ML estimates for possibly hypothetical materials

| Formula | Space group | Functional | Stiffness coefficient c13 [GPa] |
|---|---|---|---|
| As1 Ge5 Sb4 | I4/mmm, tetragonal | ML-r2SCAN+rVV10 | 23 |
| Al2 Ba3 S4 Sc6 Sn1 | P63/mmc, hexagonal | ML-r²SCAN | 36 |